Q: What does ML-r2SCAN meta-GGA give for Cu13Ge3MoTe16 (Cmmm)?
A: The ħω_p is 1.42 eV.

Q: What does ML-r2SCAN meta-GGA give for HfRuGe (Pnma, no. 62)?
A: The ħω_p is 1.83 eV.

Task: estimate the ML-r2SCAN, from the Fermi surface result for PrIrFe6 (P4/mmm, no. 123).
Answer: mean intraband plasma frequency 3.85 eV

Task: estimate the ML-r2SCAN meta-GGA result for La2Zn6Ga3 (P-62m).
Answer: ħω_p 3.31 eV

Q: What does ML-r2SCAN meta-GGA give for CaCu2Si (P21/c)?
A: The ħω_p is 2.88 eV.

Task: estimate the ML-r2SCAN meta-GGA result for La2TaU (P4/mmm, no. 123).
Answer: ħω_p 3.62 eV

Q: What does ML-r2SCAN meta-GGA give for Sc6Ga5Ag (Immm, no. 71)?
A: The ħω_p is 3.23 eV.

Q: What does ML-r2SCAN meta-GGA give for La4PdGa (C2/c, no. 15)?
A: The ħω_p is 2.22 eV.